amorphous Bi52Ti40Nb8 oxide was studied in ML-r²SCAN with HSE06's shift (remark: a learned potential made the glass; this method failed a lab check), where its estimated Tauc optical gap equals 3.62 eV.

amorphous Si51Al36Y13 oxide was studied in ML-r²SCAN with HSE06's shift (remark: a learned potential made the glass; this method failed a lab check), where its estimated Tauc optical gap equals 6.50 eV.

melt-quenched amorphous SiO₂-K₂O-Al₂O₃-B₂O₃ (16.7 mol% K₂O, 8.7 mol% Al₂O₃ and 8 mol% B₂O₃, balance SiO₂) was studied in ML-r²SCAN with HSE06's shift (remark: a learned potential made the glass; this method failed a lab check), where its estimated Tauc optical gap equals 6.50 eV.

Within ML-r²SCAN with HSE06's shift, melt-quenched amorphous WO₃-ZrO₂ (48 mol% ZrO₂, balance WO₃) (remark: a learned potential made the glass; this method failed a lab check) is found to have an estimated Tauc optical gap of 4.17 eV.

melt-quenched amorphous Ge₁₁S₇₀Si₁₉ was studied in ML-r²SCAN with HSE06's shift (remark: a learned potential made the glass; this method failed a lab check), where its estimated Tauc optical gap equals 2.61 eV.

Within ML-r²SCAN with HSE06's shift, amorphous Si87Ca13 oxynitride with 51% N (remark: a learned potential made the glass; this method failed a lab check) is found to have an estimated Tauc optical gap of 5.11 eV.

Within ML-r²SCAN with HSE06's shift, melt-quenched amorphous Na₂O/B₂O₃-doped SiO₂ (16.8 mol% Na₂O and 7.5 mol% B₂O₃) (remark: a learned potential made the glass; this method failed a lab check) is found to have an estimated Tauc optical gap of 6.33 eV.

melt-quenched amorphous Sn₀.₆₅Y₀.₁₂Al₀.₁₂B₀.₁₁OxNy (N/(N+O) = 0.71) was studied in ML-r²SCAN with HSE06's shift (remark: a learned potential made the glass; this method failed a lab check), where its estimated Tauc optical gap equals 2.03 eV.

Within ML-r²SCAN with HSE06's shift, melt-quenched amorphous ZrO₂-SiO₂-Bi₂O₃ (24.2 mol% SiO₂ and 9.9 mol% Bi₂O₃, balance ZrO₂) (remark: a learned potential made the glass; this method failed a lab check) is found to have an estimated Tauc optical gap of 4.50 eV.

Within ML-r²SCAN with HSE06's shift, melt-quenched amorphous Ge₅S₉Sb₃₃Se₅₃ (remark: a learned potential made the glass; this method failed a lab check) is found to have an estimated Tauc optical gap of 1.53 eV.

Within ML-r²SCAN with HSE06's shift, melt-quenched amorphous Y₀.₆₆Hf₀.₃₄OxNy (N/(N+O) = 0.1) (remark: a learned potential made the glass; this method failed a lab check) is found to have an estimated Tauc optical gap of 4.17 eV.

melt-quenched amorphous Ti₀.₉₁Ge₀.₀₉O₂ was studied in ML-r²SCAN with HSE06's shift (remark: a learned potential made the glass; this method failed a lab check), where its estimated Tauc optical gap equals 4.03 eV.

melt-quenched amorphous Ge₃₂Sb₁₄Se₅₄ was studied in ML-r²SCAN with HSE06's shift (remark: a learned potential made the glass; this method failed a lab check), where its estimated Tauc optical gap equals 1.05 eV.

amorphous Zr68Sr32 oxide was studied in ML-r²SCAN with HSE06's shift (remark: a learned potential made the glass; this method failed a lab check), where its estimated Tauc optical gap equals 5.25 eV.

Within ML-r²SCAN with HSE06's shift, melt-quenched amorphous Mg₀.₈₄Hf₀.₁₆OxNy (N/(N+O) = 0.5) (remark: a learned potential made the glass; this method failed a lab check) is found to have an estimated Tauc optical gap of 3.03 eV.

Within ML-r²SCAN with HSE06's shift, amorphous Si35Te30S11Se24 (remark: a learned potential made the glass; this method failed a lab check) is found to have an estimated Tauc optical gap of 1.72 eV.

melt-quenched amorphous Sc₂O₃-MgO-SiO₂ (30.7 mol% Sc₂O₃ and 27.5 mol% SiO₂, balance MgO) was studied in ML-r²SCAN with HSE06's shift (remark: a learned potential made the glass; this method failed a lab check), where its estimated Tauc optical gap equals 5.72 eV.

amorphous Al60Si18B16Ca6 oxide was studied in ML-r²SCAN with HSE06's shift (remark: a learned potential made the glass; this method failed a lab check), where its estimated Tauc optical gap equals 6.23 eV.

Within ML-r²SCAN with HSE06's shift, melt-quenched amorphous Hf₀.₇₉Sr₀.₁₆Al₀.₀₅O₁.₈₁₅ (remark: a learned potential made the glass; this method failed a lab check) is found to have an estimated Tauc optical gap of 5.56 eV.

Within ML-r²SCAN with HSE06's shift, amorphous La70Si30 oxide (remark: a learned potential made the glass; this method failed a lab check) is found to have an estimated Tauc optical gap of 5.60 eV.

melt-quenched amorphous TiO₂-Y₂O₃-HfO₂ (30.3 mol% HfO₂ and 21.2 mol% Y₂O₃, balance TiO₂) was studied in ML-r²SCAN with HSE06's shift (remark: a learned potential made the glass; this method failed a lab check), where its estimated Tauc optical gap equals 4.38 eV.

Within ML-r²SCAN with HSE06's shift, melt-quenched amorphous Ti₀.₈₇Si₀.₁₃O₂ (remark: a learned potential made the glass; this method failed a lab check) is found to have an estimated Tauc optical gap of 4.08 eV.

melt-quenched amorphous Ta₂O₅-ZrO₂-TiO₂ (26.6 mol% Ta₂O₅ and 25.3 mol% TiO₂, balance ZrO₂) was studied in ML-r²SCAN with HSE06's shift (remark: a learned potential made the glass; this method failed a lab check), where its estimated Tauc optical gap equals 4.44 eV.

Within ML-r²SCAN with HSE06's shift, amorphous Si83Mg17 oxynitride with 80% N (remark: a learned potential made the glass; this method failed a lab check) is found to have an estimated Tauc optical gap of 4.74 eV.